Surrogate-model predictions

ScPt3(111)/BiNbO4(010) stack | estimated r2SCAN+rVV10 (remark: this method failed a lab check: work of separation) | work of separation W_sep: 1.6 J/m2
YbIn(110)/CoSi(110) stack | estimated r2SCAN+rVV10 | work of separation W_sep: 2.4 J/m2
P63/mmc Hf(0001) on Pa-3 PdAs2(111) | estimated r2SCAN+rVV10 | work of separation W_sep: 3.7 J/m2
P4/mmm NbRu(101) on P63/mmc Hf2S(0001) | estimated r2SCAN+rVV10 | work of separation W_sep: 4.2 J/m2
P63/mmc Ti3Al(10-10) on P42/mnm MnF2(110) | estimated r2SCAN+rVV10 (remark: this method failed a lab check: work of separation) | work of separation W_sep: 2.4 J/m2
Lu2WO6(100)/HfSe3(001) stack | estimated r2SCAN+rVV10 | work of separation W_sep: 0.4 J/m2
SrGa4(112)/AuI(001) stack | estimated r2SCAN+rVV10 (remark: this method failed a lab check: work of separation) | work of separation W_sep: 0.4 J/m2
Dy2O3(110)/Rb2S(110) stack | estimated r2SCAN+rVV10 | work of separation W_sep: 0.9 J/m2
CrB4(101)/Hg3S2Cl2(100) stack | estimated r2SCAN+rVV10 (remark: this method failed a lab check: work of separation) | work of separation W_sep: 1.3 J/m2
Sn(100)/NbSi2(11−21) | estimated r2SCAN+rVV10 (remark: this method has passed no lab check, and failed one on pairs that react) | work of separation W_sep: 1.8 J/m2
Ti3SiC2(0001)/V3B2(110) stack | estimated r2SCAN+rVV10 | work of separation W_sep: 5.4 J/m2
Ti5Te4(110)/ZrGe2(010) stack | estimated r2SCAN+rVV10 | work of separation W_sep: 1.3 J/m2
BaAgSb(11-20)/AlF3(0001) stack | estimated r2SCAN+rVV10 | work of separation W_sep: 0.9 J/m2
TiAl(101)/Cu(100) stack | estimated r2SCAN+rVV10 | work of separation W_sep: 3.7 J/m2
ZrSi(001)/K2Se3(110) stack | estimated r2SCAN+rVV10 (remark: this method failed a lab check: work of separation) | work of separation W_sep: 1.3 J/m2
ScPt3(111)/Pt(111) stack | estimated r2SCAN+rVV10 | work of separation W_sep: 4.4 J/m2
ZrAl3(001)/BiOF(001) stack | estimated r2SCAN+rVV10 (remark: this method failed a lab check: work of separation) | work of separation W_sep: 1 J/m2
KZnF3(100)/Rb2CaH4(001) stack | estimated r2SCAN+rVV10 | work of separation W_sep: 0.6 J/m2
Pd7Se4(010)/NbAs(103) stack | estimated r2SCAN+rVV10 | work of separation W_sep: 1.9 J/m2
R-3c Ti2O3(11-20) on Fm-3m Cu(110) | estimated r2SCAN+rVV10 | work of separation W_sep: 1.5 J/m2
SrNb4O6(001)/Y3Ge4(001) stack | estimated r2SCAN+rVV10 | work of separation W_sep: 1.4 J/m2
La(001)/MgF2(100) | estimated r2SCAN+rVV10 (remark: this method failed a lab check: a work of adhesion's change between two substrates) | work of separation W_sep: 0.5 J/m2
Cu(001) on Mg-ended MgB2(0001) (aluminium diboride structure) | estimated r2SCAN+rVV10 (remark: this method has passed no lab check, and failed one on pairs that react) | work of separation W_sep: 2.9 J/m2
LaRh(010)/ZrPtGe(001) stack | estimated r2SCAN+rVV10 | work of separation W_sep: 2.5 J/m2